Machine-learning estimates, not calculations

crystal, method, remark, work of separation [J/m²]
film of rhombohedral CaGa2As2(10-14) on cubic KBr(110), ML-r2SCAN+rVV10, -, 0.34
film of hexagonal Hf(0001) on pyrite-type RuTe2(111), ML-r2SCAN+rVV10, this method failed a lab check: work of separation, 2.98
film of PbFCl-type BaHCl(001) on cubic PbSe(111), ML-r2SCAN+rVV10, -, 0.19
Co(0001)/ZrSi(111), ML-r2SCAN+rVV10, "this method has passed no lab check, and failed one on pairs that react", 3.51
Li(110) on CeO2(110) (fluorite structure), ML-r2SCAN+rVV10, this method failed a lab check: a work of adhesion's change between two substrates, 2.32
film of bcc V(110) on orthorhombic antiperovskite Ba3GeO(010), ML-r2SCAN+rVV10, this method failed a lab check: work of separation, 1.51
film of cubic YMg(110) on cubic MgS(100), ML-r2SCAN+rVV10, this method failed a lab check: work of separation, 1.02
film of cubic TiIr3(100) on cubic Mo3Ge(100), ML-r2SCAN+rVV10, -, 4.94
film of tetragonal Cu2ZnSnSe4(100) on tetragonal BiOI(001), ML-r2SCAN+rVV10, -, 0.2
W(110)/C49-structured TiSi2(111), ML-r2SCAN+rVV10, "this method has passed no lab check, and failed one on pairs that react", 4.28
film of bcc Na(110) on orthorhombic RuSb2(110), ML-r2SCAN+rVV10, this method failed a lab check: work of separation, 1.12
film of orthorhombic Ru2Si(010) on cubic InP(110), ML-r2SCAN+rVV10, this method failed a lab check: work of separation, 2.48
film of cubic Laves phase PrPt2(100) on trigonal PtSe2(0001), ML-r2SCAN+rVV10, -, 1.51
film of rhombohedral YOF(0001) on hexagonal ZnS(0001)B, ML-r2SCAN+rVV10, -, 0.41
P63/mmc Zn(0001) on R-3m RbHoS2(10-14), ML-r2SCAN+rVV10, this method failed a lab check: work of separation, 0.67
film of fcc Rh(110) on α-Ga(111), ML-r2SCAN+rVV10, -, 4.48
P-3m1 PtS2(0001) on 6H SiC(0001)B, ML-r2SCAN+rVV10, -, 0.86
film of hexagonal Ta4AlC3(0001) on tetragonal WSi2(001), ML-r2SCAN+rVV10, -, 4.52
film of hexagonal Ti2GaC(0001) on CsCl-type NdCd(111), ML-r2SCAN+rVV10, -, 3.03
film of cubic NbC(100) on β-W(100), ML-r2SCAN+rVV10, -, 4.19
Pnma PdSi(011) on Pnma Cr3C(010), ML-r2SCAN+rVV10, -, 4.49
Fm-3m Ac(111) on I4/mcm Fe2B(101), ML-r2SCAN+rVV10, -, 2.74
TiAl(101)/ScN(001), ML-r2SCAN+rVV10, this method failed its lab check, 1.44
I-42d AgGaTe2(101) on Fm-3m BaF2(111), ML-r2SCAN+rVV10, -, 0.35
film of hexagonal Cd(10-11) on antiperovskite K3OI(100), ML-r2SCAN+rVV10, this method failed a lab check: work of separation, 0.99
film of cubic LaSe(100) on hexagonal TiB2(10-12), ML-r2SCAN+rVV10, -, 2.2
P4/mmm SrNb4O6(001) on Pa-3 MgSe2(100), ML-r2SCAN+rVV10, this method failed a lab check: work of separation, 1.03
film of monoclinic TaS3(10-2) on CaFe2O4-type SrIn2O4(001), ML-r2SCAN+rVV10, this method failed a lab check: work of separation, 0.8
Pnma PdSi(011) on R-3m RbLuSe2(0001), ML-r2SCAN+rVV10, this method failed a lab check: work of separation, 0.42
film of cubic RuAl(110) on rhombohedral BiI3(01-12), ML-r2SCAN+rVV10, this method failed a lab check: work of separation, 1.32
film of cubic TiCoSb(110) on cubic Ag3PO4(110), ML-r2SCAN+rVV10, -, 2.11
Fd-3m TiW(110) [bcc (110)] on F-43m YNiSb(110), ML-r2SCAN+rVV10, this method failed a lab check: work of separation, 3.43